Estimates for ideal, clean interfaces

When CuZn(110) on LiF(110) (rock salt structure) is calculated with ML-estimated r2SCAN+rVV10 (remark: this method failed a lab check: a work of adhesion's change between two substrates), the interface separation energy is 0.55 J m-2.
We ran ML-estimated r2SCAN+rVV10 on a tetragonal Nb$_{4}$O$_{5}$(100)/orthorhombic ZrGeTe$_{4}$(010) junction (remark: this method failed a lab check: work of separation) and found that its work of separation per unit area is 1.62 J m-2.